Rough figures, taken from calculations and perturbed at random

compound	space group	case	method	result
4H-SiC	P63mc	Al on Si's site next to P on Si's site	approximate DFT-HSE06	pair binding energy (Al_Si^- + P_Si^+ -> (Al_Si-P_Si)^0, energy cost of separating the pair) 0.24 eV
Si	-	interstitial H atom complexed with substitutional Au	approximate DFT-HSE06	pair binding energy (Au_Si^0 + H_i^- -> (Au_Si-H_i)^-, energy cost of separating the pair) 1.5 eV
2H-MoS2	P63/mmc	Cl on S's site next to a vacancy of Mo	approximate DFT-HSE06	pair binding energy (Cl_S^0 + V_Mo^2- -> (Cl_S-V_Mo)^2-, energy cost of separating the pair) 2.53 eV
rhombohedral LaAlO3	R-3c	Ca on La's site next to F on O's site	approximate DFT-HSE06	pair binding energy (Ca_La^- + F_O^+ -> (Ca_La-F_O)^0, energy cost of separating the pair) 0.14 eV
HfZrO4	Pc	Ga on Hf's site next to a vacancy of O, an ordered alloy	approximate DFT-HSE06	pair binding energy (neutral defects, energy cost of separating the pair) 3.48 eV
alpha-quartz SiO2	-	Ge on the Si site complexed with B on the Si site	approximate DFT-HSE06	pair binding energy (neutral defects, energy cost of separating the pair) 0.28 eV
monoclinic HfO2	P21/c	O monovacancy complexed with Nb on the Hf site	approximate DFT-HSE06	pair binding energy (Nb_Hf^0 + V_O^0 -> (Nb_Hf-V_O)^0, energy cost of separating the pair) 0.53 eV
alpha-Al2O3	R-3c	O monovacancy complexed with Y on the Al site	approximate DFT-HSE06	pair binding energy (Y_Al^0 + V_O^2- -> (Y_Al-V_O)^2-, energy cost of separating the pair) 1.45 eV